Surrogate-model predictions

At the estimated HSE level, a Mg dopant on a Hf site complexed with a Sr dopant on a Si site in hafnium silicate in I4_1/amd (remark: shallow levels aren't counted) shows a transition level ε(+1/0) measured from the VBM of 1.07 eV.
At the ML-HSE level, a S dopant on an O site complexed with the In self-interstitial in bixbyite indium oxide (remark: shallow levels aren't counted) shows a transition level ε(+3/+1) measured from the VBM of 2.47 eV.
At the surrogate HSE level, a C dopant on an O site complexed with a Na interstitial defect in beta-gallium oxide (remark: shallow levels aren't counted) shows a transition level ε(+1/-1) measured from the VBM of 3.32 eV.
At the ML-HSE level, a Ca dopant on a Sn site complexed with a Cu interstitial defect in cassiterite (tin dioxide) (remark: shallow levels aren't counted) shows a transition level ε(+1/0) measured from the VBM of 1.09 eV.
According to estimated HSE, substitutional C complexed with a vanadium interstitial defect in diamond-cubic germanium (remark: shallow levels aren't counted) has a transition level ε(+2/+1) measured from the VBM of 0.16 eV.
According to ML-estimated HSE, a S dopant on a C site complexed with a Cr interstitial defect in 4H-silicon carbide (remark: shallow levels aren't counted) has a transition level ε(+3/+2) measured from the VBM of 1.01 eV.
At the estimated HSE level, substitutional Na complexed with a vanadium interstitial defect in diamond cubic silicon in Fd-3m (remark: shallow levels aren't counted) shows a transition level ε(0/-1) measured from the VBM of 1.06 eV.
According to ML-predicted HSE, a Be dopant on a Si site complexed with a P dopant on a N site in sinoite (disilicon dinitride oxide) (remark: shallow levels aren't counted) has a transition level ε(0/-1) measured from the VBM of 2.05 eV.